N vacancy in Ba3Ga2N4 (C2/c) (in the growth that favours it most) was studied in ML-r2SCAN with HSE06 band edges (remark: further charges may be stable), where its formation energy with the Fermi level at midgap equals 0.9 eV.

Within ML-DFT-HSE06, the (11-1) surface of B2O2(O2) (C2/m) (from the bulk band edges) is found to have a valence band maximum below the vacuum level of 9.5 eV.

Ca3Ti2O7(100) on ZnSe(110) was studied in ML-r2SCAN+rVV10 with HSE06 band edges, where its barrier height for holes going from Ca3Ti2O7 to ZnSe equals -2.0 eV.

A selenium self-interstitial in Li3VSe3S (R3m) (in the growth regime where the defect forms most readily) was studied in ML-r2SCAN+rVV10 with HSE06 band edges (remark: further charges may be stable), where its formation energy with the Fermi level at midgap equals 0.9 eV.

Within ML-r2SCAN+rVV10, the Y24BiMo7S16(11-20) surface (P-3m1) is found to have a WF of 3.0 eV.

a-Se69Sb20S11 was studied in ML-r2SCAN with HSE06's shift (remark: a learned potential made the glass; this method failed a lab check), where its predicted Tauc gap equals 1.3 eV.

amorphous Sb67Ge21In12 oxide was studied in ML-r2SCAN+rVV10 (remark: a learned potential made the glass), where its mass per unit volume equals 5.6 g/cm^3.

LaCuP2 (Cmcm) was studied in ML-DFT-r2SCAN, where its predicted electronic band gap equals 0.0 eV.

Mg5Ga2 on AlN(10-10) was studied in ML-r2SCAN with HSE06 band edges (remark: this method failed a lab check), where its n-type SBH equals 2.6 eV.

Within an ML model of the study of adsorption in HSE06+D4 (starting from r2SCAN's structures), the CePa3C4(001) surface (P4/mmm) is found to have a ΔE_O* (HSE06+D4) of -2.0 eV.

Within ML-DFT-r2SCAN, La2Pd4Cu3 (Cmce) is found to have a shear modulus of 33 GPa.

Within ML-r2SCAN+rVV10, the SrZrV2O8(110) surface (I4/m) is found to have an E_surf of 0.9 J m⁻².

Within ML-HSE06 with spin–orbit coupling, the InxGa1−xP (x = 0.9375)/Al0.6875Ga0.3125As0.5Sb0.5 interface, pseudomorphic on In0.375Al0.625As(001) (remark: this method failed a lab check) is found to have a barrier height for holes going from In0.9375Ga0.0625P to Al0.6875Ga0.3125As0.5Sb0.5 of -0.6 eV.

Within ML-DFT-r2SCAN, Si5CoBi3 (P6_3/mcm) is found to have a shear modulus of 22 GPa.

Ca3La18Co4Ag8 (I4) was studied in ML-DFT-r2SCAN, where its compression modulus equals 35 GPa.

ScPt3B (P4/mbm) was studied in ML-DFT-HSE06, where its predicted electronic band gap equals 0.0 eV.